# Approximate values from a learned model for real and hypothetical materials (not calculations)

We ran ML-r2SCAN on a neutral Fe vacancy defect in Fe5PdSn2 [I4/mcm] (in the iron-rich limit) and found that its defect formation energy is 0.38 eV.

When Au in dilute solid solution in zirconium [P63/mmc] is calculated with ML-r2SCAN, the E_sol relative to the pure solute element is -0.70 eV.

When SrCa3Si4N8 [I-42d] is calculated with ML-r2SCAN, the hole mass is 2.44 mₑ.

When amorphous Ta92Y8 oxide is calculated with ML-r²SCAN with HSE06's shift (remark: a learned potential made the glass; this method failed a lab check), the predicted Tauc optical gap is 4.68 eV.

When IrPd2Co [Pnma] is calculated with ML-r2SCAN, the modulus of rigidity is 78 GPa.

We ran ML-r2SCAN on Ta2MoCN2 [P3m1] and found that its formation enthalpy is -0.91 eV per atom.

We ran ML-r2SCAN on amorphous Si26.1Y8.7O65.2 (remark: a learned potential made the glass) and found that its ΔE_f is -3.12 eV per atom.

We ran ML-r²SCAN with HSE06's shift on amorphous Si66In20B14 oxide (remark: a learned potential made the glass; this method failed a lab check) and found that its predicted Tauc optical gap is 4.78 eV.

When a-ZrO2 with a largely disordered HfNi overlayer is calculated with ML-r2SCAN (remark: a learned potential made the glass; this method failed a lab check), the effective work function is 3.63 eV.

When a neutral O vacancy in Ba2YTaO6 [I4/m] (O-rich) is calculated with ML-r2SCAN, the defect formation energy is 7.08 eV.

When amorphous Si52Cu48 oxide is calculated with ML-r2SCAN (remark: a learned potential made the glass), the dielectric constant κ (static) is 6.56.

When cubic C (100) covered by cubic TaC (100), fit 2 is calculated with ML-r²SCAN+rVV10 with HSE06 band edges (remark: this method failed a lab check), the n-type SBH is 4.38 eV.